Ag2SF6 (space group #136) / ML-r2SCAN0 (remark: without LO-TO splitting) / top zone-centre optical mode: 671 cm-1
Sr5V3O12I (space group #176) / ML-r2SCAN / bulk modulus: 61 GPa